ML-r2SCAN with HSE06's shift predicts that amorphous 57.1HfO₂-24.3La₂O₃-18.6Ta₂O₅ (mol%) (remark: a learned potential made the glass; this method failed a lab check) has a predicted Tauc gap of 5.14 eV. ML-r2SCAN with HSE06's shift predicts that amorphous Sb₅₁Te₂₅S₁₆Se₈ (remark: a learned potential made the glass; this method failed a lab check) has a predicted Tauc gap of 0.63 eV. ML-r2SCAN with HSE06's shift gives amorphous Ge₁₄In₁₅Se₆₁S₁₀ (remark: a learned potential made the glass; this method failed a lab check) a predicted Tauc gap of 1.63 eV. ML-r2SCAN with HSE06's shift predicts that amorphous Si75Sr17Al8 oxide (remark: a learned potential made the glass; this method failed a lab check) has a predicted Tauc gap of 6.69 eV. ML-r2SCAN with HSE06's shift gives amorphous La₀.₈₄B₀.₁₆O₀.₂₆₁N₀.₈₂₆ (remark: a learned potential made the glass; this method failed a lab check) a predicted Tauc gap of 2.64 eV. ML-r2SCAN with HSE06's shift predicts that amorphous 32.2Ta₂O₅-47.9TiO₂-15.1HfO₂-4.8Nb₂O₅ (mol%) (remark: a learned potential made the glass; this method failed a lab check) has a predicted Tauc gap of 4.29 eV. ML-r2SCAN with HSE06's shift predicts that amorphous 73.4SiO₂-9.5P₂O₅-8.9B₂O₃-8.2Y₂O₃ (mol%) (remark: a learned potential made the glass; this method failed a lab check) has a predicted Tauc gap of 6.95 eV. ML-r2SCAN with HSE06's shift gives amorphous Al49Zr26Ba18Ge7 oxide (remark: a learned potential made the glass; this method failed a lab check) a predicted Tauc gap of 5.54 eV. ML-r2SCAN with HSE06's shift predicts that amorphous Ge₀.₈₉B₀.₁₁O₀.₀₆₆N₁.₂₅₃ (remark: a learned potential made the glass; this method failed a lab check) has a predicted Tauc gap of 3.13 eV. ML-r2SCAN with HSE06's shift predicts that amorphous Mo88N12 oxide (remark: a learned potential made the glass; this method failed a lab check) has a predicted Tauc gap of 3.83 eV. ML-r2SCAN with HSE06's shift predicts that amorphous 69.8HfO₂-18.3Al₂O₃-11.8SiO₂ (mol%) (remark: a learned potential made the glass; this method failed a lab check) has a predicted Tauc gap of 5.72 eV. ML-r2SCAN with HSE06's shift gives amorphous 39.3B₂O₃-51.9HfO₂-8.9Nb₂O₅ (mol%) (remark: a learned potential made the glass; this method failed a lab check) a predicted Tauc gap of 4.57 eV. ML-r2SCAN with HSE06's shift predicts that amorphous Si₀.₈₉Ca₀.₁₁O₀.₉₆₅N₀.₆₁₇ (remark: a learned potential made the glass; this method failed a lab check) has a predicted Tauc gap of 5.31 eV. ML-r2SCAN with HSE06's shift predicts that amorphous 72.3SnO₂-21.3SiO₂-6.4Li₂O (mol%) (remark: a learned potential made the glass; this method failed a lab check) has a predicted Tauc gap of 2.85 eV. ML-r2SCAN with HSE06's shift gives amorphous Y81Sr19 oxide (remark: a learned potential made the glass; this method failed a lab check) a predicted Tauc gap of 4.94 eV. ML-r2SCAN with HSE06's shift predicts that amorphous Al57Hf34Cr9 oxide (remark: a learned potential made the glass; this method failed a lab check) has a predicted Tauc gap of 4.25 eV. ML-r2SCAN with HSE06's shift gives amorphous 78HfO₂-22B₂O₃ (mol%) (remark: a learned potential made the glass; this method failed a lab check) a predicted Tauc gap of 5.74 eV. ML-r2SCAN with HSE06's shift predicts that amorphous W₀.₆₂Si₀.₂₈Ca₀.₁O₁.₄₄₉N₀.₇₁₄ (remark: a learned potential made the glass; this method failed a lab check) has a predicted Tauc gap of 3.38 eV. ML-r2SCAN with HSE06's shift gives amorphous As61P7Te32 (remark: a learned potential made the glass; this method failed a lab check) a predicted Tauc gap of 0.62 eV. ML-r2SCAN with HSE06's shift gives amorphous B43Ca29W28 oxide (remark: a learned potential made the glass; this method failed a lab check) a predicted Tauc gap of 4.70 eV. ML-r2SCAN with HSE06's shift gives amorphous Zr₀.₉Si₀.₁O₁.₀₄₂N₀.₆₃₉ (remark: a learned potential made the glass; this method failed a lab check) a predicted Tauc gap of 3.30 eV. ML-r2SCAN with HSE06's shift gives amorphous 50.3SiO₂-32.7HfO₂-17La₂O₃ (mol%) (remark: a learned potential made the glass; this method failed a lab check) a predicted Tauc gap of 6.10 eV. ML-r2SCAN with HSE06's shift predicts that amorphous Sn₂₇Te₅₂S₂₁ (remark: a learned potential made the glass; this method failed a lab check) has a predicted Tauc gap of 0.43 eV. ML-r2SCAN with HSE06's shift predicts that amorphous Hf₀.₆₅Ba₀.₃₅O₀.₉₆₇N₀.₄₅₅ (remark: a learned potential made the glass; this method failed a lab check) has a predicted Tauc gap of 3.48 eV. ML-r2SCAN with HSE06's shift predicts that amorphous P₃₀Zn₅Te₆₅ (remark: a learned potential made the glass; this method failed a lab check) has a predicted Tauc gap of 0.61 eV. ML-r2SCAN with HSE06's shift gives amorphous Si₀.₄₇Mg₀.₂₂Ba₀.₁₉B₀.₁₂O₁.₁₅₁N₀.₂₅₃ (remark: a learned potential made the glass; this method failed a lab check) a predicted Tauc gap of 5.32 eV. ML-r2SCAN with HSE06's shift gives amorphous 51.1ZrO₂-37.8HfO₂-11.1La₂O₃ (mol%) (remark: a learned potential made the glass; this method failed a lab check) a predicted Tauc gap of 5.26 eV. ML-r2SCAN with HSE06's shift gives amorphous 61.6SnO₂-16.3La₂O₃-22.1BaO (mol%) (remark: a learned potential made the glass; this method failed a lab check) a predicted Tauc gap of 3.47 eV. ML-r2SCAN with HSE06's shift predicts that amorphous W₃₁As₂₂Se₄₇ (remark: a learned potential made the glass; this method failed a lab check) has a predicted Tauc gap of 1.82 eV. ML-r2SCAN with HSE06's shift predicts that amorphous Cu72Hf20Nb8 oxide (remark: a learned potential made the glass; this method failed a lab check) has a predicted Tauc gap of 3.67 eV. ML-r2SCAN with HSE06's shift gives amorphous Hf58Pt33La9 oxide (remark: a learned potential made the glass; this method failed a lab check) a predicted Tauc gap of 4.14 eV. ML-r2SCAN with HSE06's shift predicts that amorphous 70HfO₂-26SiO₂-4MgO (mol%) (remark: a learned potential made the glass; this method failed a lab check) has a predicted Tauc gap of 5.73 eV.